Estimated by a model fitted to DFT

| formula | symmetry | system | method | remark | result |
|---|---|---|---|---|---|
| rutile SnO2 | - | Co–I defect pair (Co_{i}–I_{O}) | ML-estimated HSE06 | shallow levels aren't counted | (+3/+2) thermodynamic transition level above the valence band edge 1.65 eV |
| monoclinic Ga2O3 | - | F–vacancy defect pair (F_{i}–V_{Ga}) | surrogate HSE06 | shallow levels aren't counted | (-2/-4) thermodynamic transition level above the valence band edge 2.81 eV |
| 4H-SiC | P63mc | Mo on Si's site next to interstitial F | surrogate HSE06 | shallow levels aren't counted | (0/-1) thermodynamic transition level above the valence band edge 1.98 eV |
| monoclinic HfO2 | P21/c | Ti on Hf's site next to interstitial vanadium (V, which isn't a vacancy) | estimated HSE06 | shallow levels aren't counted | (-1/-2) thermodynamic transition level above the valence band edge 5.16 eV |
| theta-Al2O3 | - | Mg–C defect pair (MgAl–CO) | ML-predicted HSE06 | shallow levels aren't counted | (+2/+1) thermodynamic transition level above the valence band edge 2.37 eV |
| Si-I | - | H–F defect pair (H_{i}–F_{Si}) | ML-predicted HSE06 | shallow levels aren't counted | (+1/0) thermodynamic transition level above the valence band edge 0.64 eV |
| zinc-blende SiGe | F-43m | Ni on Si's site next to P on Si's site, an ordered alloy | surrogate HSE06 | shallow levels aren't counted | (0/-1) thermodynamic transition level above the valence band edge 0.66 eV |
| sinoite (Si2N2O) | - | Sb–N defect pair (SbSi–NO) | estimated HSE06 | shallow levels aren't counted | (0/-2) thermodynamic transition level above the valence band edge 5.02 eV |
| diamond-cubic Ge | Fd-3m | Ga on Ge's site next to interstitial vanadium (V, which isn't a vacancy) | ML-HSE06 | shallow levels aren't counted | (+1/0) thermodynamic transition level above the valence band edge 0.56 eV |
| alpha-quartz SiO2 | P3221, #154 | Sn–Br defect pair (SnSi–BrO) | ML-estimated HSE06 | shallow levels aren't counted | (+1/0) thermodynamic transition level above the valence band edge 4.4 eV |
| hexagonal BN | - | Sb–Mg defect pair (SbB–MgB) | surrogate HSE06 | shallow levels aren't counted | (+1/0) thermodynamic transition level above the valence band edge 3.15 eV |
| InGaZnO4 | P2/m | La on Ga's site next to Sr on Ga's site, an ordered alloy | ML-predicted HSE06 | shallow levels aren't counted | (0/-1) thermodynamic transition level above the valence band edge 0.82 eV |
| 2H-AlN | - | vacancy–Ni defect pair (VN–NiAl) | estimated HSE06 | shallow levels aren't counted | (-1/-2) thermodynamic transition level above the valence band edge 4.96 eV |
| wurtzite GaN | P63mc | C on N's site next to Mo on Ga's site | ML-predicted HSE06 | shallow levels aren't counted | (+1/0) thermodynamic transition level above the valence band edge 2.22 eV |